Rough figures, taken from calculations and perturbed at random

monoclinic HfO2 in P21/c, N_O-Cu_i complex by approximate HSE06 → transition level for +4/+2 relative to the VBM 1.04 eV
wurtzite GaN, Li on Ga's site next to Mg on Ga's site by approximate HSE06 (remark: the host may rearrange around Li_Ga–Mg_Ga(0)) → neutral binding energy 1.02 eV
θ-Al2O3, In atom at an interstitial site in charge state +1 by approximate r2SCAN → rate-limiting migration barrier (along [0 1 0]) 1.19 eV
A-type La2O3, one Hf atom in place of a host La atom with Si occupying one La site as its nearest neighbour by approximate HSE06 (remark: the host may rearrange around Hf_La–Si_La(0); Hf_La–Si_La(-2) has rearranged away from the named sites; the host may rearrange around Hf_La–Si_La(-2)) → location of ε(0/-2) above the valence band edge 4.53 eV
bixbyite In2O3, interstitial H and W at a site normally held by In on neighbouring sites by approximate HSE06 → E_B (neutral) 0.05 eV
litharge-type SnO, nearest-neighbor pair of Y in place of one Sn atom and Na on the Sn site by approximate HSE06 → binding energy of the pair in charge state 0 0.31 eV
HfZrO4 in Pc, nearest-neighbor pair of Sc replacing a Hf atom and a La_Hf substitution, an ordered alloy by approximate HSE06 (remark: the host may rearrange around La_Hf–Sc_Hf(+2); the host may rearrange around La_Hf(+1); the host may rearrange around Sc_Hf(+1)) → binding energy (positive if they attract) (La_Hf(+1) + Sc_Hf(+1) → La_Hf–Sc_Hf(+2)) 0.81 eV
α-quartz SiO2 in P3221, nearest-neighbour pair of substitutional C on the Si site and H at an interstitial site by approximate HSE06 → binding energy in the neutral charge state 1.72 eV
tetragonal SrTiO3, Mg occupying one Ti site and an extra H atom between lattice sites on neighbouring sites by approximate HSE06 (remark: sensitive to the host's soft mode; the perfect host can distort, which the reference lacks; the host may rearrange around Mg_Ti–H_i(+1)) → charge transition level (+1/-1) below the conduction band minimum 3 eV
zinc-blende GaAs, O substituting for As next to Si replacing an As atom by approximate HSE06 (remark: the host may rearrange around O_As–Si_As(-2)) → transition level for 0/-2 relative to the VBM 1.53 eV
silicon, P on Si's site next to interstitial Si by approximate HSE06 (remark: P_Si–Si_i(0) has rearranged away from the named sites; P_Si–Si_i(-1) has rearranged away from the named sites) → ε(0/-1) − E_V 1.37 eV
2H-WSe2 in P63/mmc, phosphorus in place of one selenium atom beside substitutional oxygen on the selenium sublattice by approximate HSE06 → energy of the 0/-1 transition above the valence band top 0.33 eV